| formula | space group | case | functional | remark | result |
|---|---|---|---|---|---|
| KC₄N₃ | No. 2 | - | ML-r²SCAN | - | hole effective mass mh* 14.9 m_e |
| a-Al₀.₄W₀.₃₅O₀.₂₅ | - | - | ML-r²SCAN | a learned potential made the glass | formation energy -0.96 eV atom⁻¹ |
| Hf3SnO8 (hafnium tin oxide) | #6 | Tc-for-Hf substitution | ML-DD-RSH-CAM | further charges may be stable | transition level ε(0/+1) measured from the VBM 2.31 eV |
| BaCuO₂ | No. 63 | - | ML-r²SCAN | - | αV/3 at 300 K 12.7 ppm/K |